Surrogate-model predictions

According to ML-r²SCAN+rVV10, rhombohedral Ti$_{8}$C$_{5}$(01-15) on zircon-type ZrSiO$_{4}$(100) (remark: this method failed a lab check: work of separation) has a work of separation of 1.58 J/m².